Rough figures, taken from calculations and perturbed at random

approximate HSE06 predicts that substitutional Y on the Al site paired with interstitial N at nearest-neighbour distance in wurtzite AlN has a charge-conserving binding energy for Y_Al(0) + N_i(-3) → Y_Al–N_i(-3) of 1.35 eV.
approximate HSE06 gives a nearest-neighbor pair of substitutional Si on the Sc sublattice and a Si_Sc substitution in bixbyite Sc2O3 a ε(+2/0) above the valence band maximum of 5.12 eV.
approximate HSE06 predicts that the C_O-K_i complex in α-quartz SiO2 (P3221) (remark: C_O–K_i(+3) may not be converged; the host may rearrange around C_O–K_i(+3)) has a pair binding energy for a Fermi level at the valence band's top of -1.24 eV.
approximate r2SCAN predicts that interstitial vanadium diffusion in BeO (P6<sub>3</sub>mc) (wurtzite, charge state +2, unpaired electrons: 3) has a migration energy for two-dimensional diffusion in the (0 0 1) plane of 2.15 eV.
approximate HSE06 gives substitutional phosphorus on the silicon sublattice in β-Si3N4 (remark: some electrons of P_Si(-3) may be the host's own) a transition level above valence band (-1/-3) of 5 eV.
approximate r2SCAN predicts that Y substituting Al and migrating via a Al vacancy carrying total charge -3 in θ-Al2O3 has a kinetic barrier to long-range diffusion (along [0 1 0]) of 2.37 eV.
approximate HSE06 predicts that the nearest-neighbour pair of F substituting for O and one Zr atom in place of a host Hf atom in monoclinic HfO2 has a CBM-referenced depth of ε(0/-1) of 0.12 eV.
approximate r2SCAN predicts that the -3 state of Cu(Cd) diffusing via V(Cd) in CdTe (zinc-blende) (remark: The guest and the vacancy have formal charges of one sign, so they may repel, and be kept together only by the definition) has an activation energy for migration (in all three dimensions) of 0.75 eV.
approximate HSE06 predicts that the first-neighbour pair formed by Ga on the As sublattice and Cu at a site normally held by Ga in zinc-blende GaAs (remark: Cu_Ga–Ga_As can rearrange into a lower defect) has a defect-pair binding energy for Cu_Ga(-1) + Ga_As(-1) → Cu_Ga–Ga_As(-2) of 1.34 eV.
approximate HSE06 predicts that a nearest-neighbor pair of a N_i interstitial and a Sn atom occupying a Ga site in wurtzite GaN has an equilibrium binding energy at the valence band's top of -1.19 eV.
approximate HSE06 gives N on the O sublattice directly beside the Si_Y substitutional defect in bixbyite Y2O3 a binding energy (positive if they attract) (N_O(-1) + Si_Y(+1) → N_O–Si_Y(0)) of 1.28 eV.
approximate HSE06 gives Ti on Ga's site next to a vacancy of Ga in monoclinic Ga2O3 (remark: v_Ga can rearrange into a lower defect) a binding energy of the -2 complex of 2 eV.
approximate HSE06 predicts that Y in place of one Zr atom in monoclinic ZrO2 has a E(0/-1) − E_VBM of 0.26 eV.
approximate HSE06 predicts that the first-neighbour pair formed by the C vacancy and P at a site normally held by Si in 4H-SiC has a binding energy (positive if they attract) (between neutral defects) of 2.32 eV.
approximate HSE06 gives Te at a P site paired with a Te atom occupying a P site in 3C-GaP a reaction energy gain for Te_P(+1) + Te_P(+1) → Te_P–Te_P(+2) of -0.5 eV.
approximate HSE06 predicts that the nearest-neighbour configuration of a single H interstitial and the Sb_Ge substitutional defect in diamond-cubic Ge has a binding energy of the complex formed via Sb_Ge(+1) + H_i(-1) → Sb_Ge–H_i(0) of 1.12 eV.
approximate HSE06 predicts that N on O's site next to P on Si's site in HfSiO4 (I41/amd) has a ε(+2/+1) above the valence band maximum of 1.14 eV.
approximate r2SCAN gives the Hf interstitial with charge +2 in GeO2 (rutile) (remark: At the lowest form or the saddle a carrier is only weakly bound, and spreads over much of the supercell) an activation energy for migration (within the (0 0 1) plane) of 2.68 eV.
approximate r2SCAN predicts that mobile interstitial Mo with charge +3 in SnO2 (rutile, unpaired electrons: 3) (remark: At the lowest form or the saddle a carrier is only weakly bound, and spreads over much of the supercell; If the spin changes on the way, to 1 unpaired electrons, the barrier in r2SCAN could be as low as 1.38 eV; If the spin changes on the way, to 1 unpaired electrons, the barrier in HSE06 could be as low as 1.51 eV) has a migration enthalpy (along [1 0 0]) of 1.6 eV.
approximate HSE06 predicts that La in place of one Hf atom paired with Y substituting for Hf in HfZrO4 (Pc) (an ordered alloy) (remark: the host may rearrange around La_Hf–Y_Hf(+1); the host may rearrange around La_Hf(+1)) has a binding energy (attraction positive) for La_Hf(+1) + Y_Hf(0) → La_Hf–Y_Hf(+1) of 1.03 eV.
approximate HSE06 gives Al on Si's site next to In on Si's site in c-Si an energy lowering upon pairing, Al_Si(-1) + In_Si(-1) → Al_Si–In_Si(-2) of -1.01 eV.
approximate r2SCAN predicts that Ti_Ni bound to a nearest-neighbour Ni vacancy in NiSi2 (fluorite-type) (remark: In r2SCAN the search met a form with two or more host atoms on other elements' sites, 1.3 eV under the path's top; The r2SCAN search in 96 sites also met a path whose top is at only about 2.2 eV) has an energy barrier for diffusion (excluding formation) (at least along [1 0 1]) of 3.16 eV.
approximate r2SCAN gives As(i), q = +1 in BN (P63/mmc) (hexagonal, unpaired electrons: 2) a hopping barrier for long-range diffusion (within the (0 0 1) plane) of 0.16 eV.
approximate HSE06 gives an Al_La substitution paired with a F_O substitution in hexagonal La2O3 (P-3m1) a reaction energy gain for Al_La(-1) + F_O(+1) → Al_La–F_O(0) of 0.9 eV.